1. aluminum phosphide/In₀.₈₇₅Al₀.₁₂₅As heterostructure (substrate: In₀.₂₅Al₀.₇₅As(001)): ML-HSE06 + spin-orbit coupling (remark: this method failed a lab check) CBO (second layer − the first layer) -0.17 eV
2. indium phosphide/Al₀.₁₂₅Ga₀.₈₇₅Sb heterostructure (substrate: InP(001)): ML-HSE06 + spin-orbit coupling (remark: this method failed a lab check) CBO (second layer − the first layer) 0.56 eV
3. Al₀.₂₅Ga₀.₇₅N/In₀.₃₁₂₅Al₀.₂₅Ga₀.₄₃₇₅N heterostructure (substrate: ZnO(10−10)): ML-HSE06 + spin-orbit coupling (remark: this method failed a lab check) CBO (second layer − the first layer) -0.68 eV
4. In₀.₂₅Ga₀.₇₅As/In₀.₅₆₂₅Al₀.₄₃₇₅As heterostructure (substrate: Ge(110)): ML-HSE06 + spin-orbit coupling (remark: this method failed a lab check) CBO (second layer − the first layer) 0.13 eV
5. gallium arsenide/Zn₀.₆₈₇₅Mg₀.₃₁₂₅Se heterostructure (substrate: GaAs(001)): ML-HSE06 + spin-orbit coupling (remark: this method failed a lab check) CBO (second layer − the first layer) 0.14 eV
6. InAs0.5625P0.4375/In0.4375Ga0.5625As on InP(001): ML-HSE06 + spin-orbit coupling (remark: this method failed a lab check) CBO (second layer − the first layer) -0.03 eV
7. GaAs0.75P0.25/In0.25Al0.75As on InP(001): ML-HSE06 + spin-orbit coupling (remark: this method failed a lab check) CBO (second layer − the first layer) 0.47 eV
8. In₀.₇₅Ga₀.₂₅P/GaAs₀.₃₇₅P₀.₆₂₅ heterostructure (substrate: GaAs(001)): ML-HSE06 + spin-orbit coupling (remark: this method failed a lab check) CBO (second layer − the first layer) 0.27 eV
9. In₀.₁₂₅Al₀.₀₆₂₅Ga₀.₈₁₂₅As/AlAs₀.₄₃₇₅Sb₀.₅₆₂₅ heterostructure (substrate: GaAs(001)): ML-HSE06 + spin-orbit coupling (remark: this method failed a lab check) CBO (second layer − the first layer) 0.12 eV
10. In0.6875Al0.125Ga0.1875As/InP0.5625Sb0.4375 on InP(001): ML-HSE06 + spin-orbit coupling (remark: this method failed a lab check) CBO (second layer − the first layer) 0.29 eV
11. In₀.₁₂₅Al₀.₈₇₅As₀.₀₆₂₅Sb₀.₉₃₇₅/Al₀.₈₇₅Ga₀.₁₂₅As heterostructure (substrate: InP(001)): ML-HSE06 + spin-orbit coupling (remark: this method failed a lab check) CBO (second layer − the first layer) -0.21 eV
12. Si₀.₆₈₇₅Ge₀.₃₁₂₅/GaAs₀.₇₅Sb₀.₂₅ heterostructure (substrate: GaAs(001)): ML-HSE06 + spin-orbit coupling (remark: this method failed a lab check) CBO (second layer − the first layer) 0.40 eV
13. Si₀.₀₃₁₂₅Ge₀.₉₆₈₇₅/Ge₀.₉₃₇₅Sn₀.₀₆₂₅ heterostructure (substrate: In₀.₂₅Al₀.₇₅P(001)): ML-HSE06 + spin-orbit coupling (remark: this method failed a lab check) CBO (second layer − the first layer) -0.13 eV
14. AlSb/Al0.375Ga0.625Sb on GaSb(001): ML-HSE06 + spin-orbit coupling (remark: this method failed a lab check) CBO (second layer − the first layer) -0.11 eV
15. Hg₀.₅₆₂₅Cd₀.₄₃₇₅Te/Hg₀.₅Mg₀.₅Se₀.₁₂₅Te₀.₈₇₅ heterostructure (substrate: CdTe(001)): ML-HSE06 + spin-orbit coupling (remark: this method failed a lab check) CBO (second layer − the first layer) 0.43 eV
16. Cd0.625Mg0.375Se/Hg0.4375Zn0.5625Se0.8125Te0.1875 on CdS(110): ML-HSE06 + spin-orbit coupling (remark: this method failed a lab check) CBO (second layer − the first layer) -0.55 eV
17. Hg₀.₄₃₇₅Mg₀.₅₆₂₅S₀.₃₇₅Se₀.₆₂₅/Al₀.₅₆₂₅Ga₀.₄₃₇₅As₀.₄₃₇₅Sb₀.₅₆₂₅ heterostructure (substrate: InP(001)): ML-HSE06 + spin-orbit coupling (remark: this method failed a lab check) CBO (second layer − the first layer) 1.07 eV
18. Si₀.₁₈₇₅Ge₀.₇₅Sn₀.₀₆₂₅/Si₀.₆₂₅Ge₀.₂₅Sn₀.₁₂₅ heterostructure (substrate: Si₀.₆₂₅Ge₀.₃₇₅(110)): ML-HSE06 + spin-orbit coupling (remark: this method failed a lab check) CBO (second layer − the first layer) -0.16 eV
19. Cd₀.₈₇₅Mg₀.₁₂₅S/In₀.₆₈₇₅Ga₀.₃₁₂₅As heterostructure (substrate: In₀.₅Al₀.₅As(001)): ML-HSE06 + spin-orbit coupling (remark: this method failed a lab check) CBO (second layer − the first layer) -0.30 eV
20. In₀.₁₈₇₅Ga₀.₈₁₂₅N/Al₀.₁₈₇₅Ga₀.₈₁₂₅N heterostructure (substrate: GaN(0001)): ML-HSE06 + spin-orbit coupling (remark: this method failed a lab check) CBO (second layer − the first layer) 0.75 eV
21. In₀.₆₂₅Ga₀.₃₇₅As/Al₀.₃₇₅Ga₀.₆₂₅As₀.₃₇₅Sb₀.₆₂₅ heterostructure (substrate: InP(001)): ML-HSE06 + spin-orbit coupling (remark: this method failed a lab check) CBO (second layer − the first layer) 0.98 eV
22. Ge/In0.25Al0.75As on GaAs(001): ML-HSE06 + spin-orbit coupling (remark: this method failed a lab check) CBO (second layer − the first layer) 0.12 eV
23. In0.5Ga0.5As/In0.5625Al0.4375As0.75P0.25 on GaAs(001): ML-HSE06 + spin-orbit coupling (remark: this method failed a lab check) CBO (second layer − the first layer) 0.49 eV
24. MgSe₀.₇₅Te₀.₂₅/GaP₀.₀₆₂₅Sb₀.₉₃₇₅ heterostructure (substrate: CdS₀.₇₅Te₀.₂₅(001)): ML-HSE06 + spin-orbit coupling (remark: this method failed a lab check) CBO (second layer − the first layer) -0.32 eV